Rough figures, taken from calculations and perturbed at random

- monoclinic HfO2, Sc on Hf's site next to Sr on Hf's site: approximate HSE06 (remark: the host may rearrange around Sc_Hf–Sr_Hf(0); the host may rearrange around Sc_Hf–Sr_Hf(-1)) (0/-1) level measured from the valence band maximum 0.97 eV